# ML estimates for possibly hypothetical materials

## KRbMgTlF5 in Immm, #71
ML-r²SCAN results
hole eff. mass: 1.99 m0

## Cs2SrCeO4 in P2/m, #10
ML-r²SCAN results
hole eff. mass: 1.87 m0

## Ba3BPS7 in Pnma, #62
ML-r²SCAN+rVV10 results
hole eff. mass: 1.63 m0

## NH4PO2N2H4 in P21/c, #14
ML-r²SCAN+rVV10 results
hole eff. mass: 8.8 m0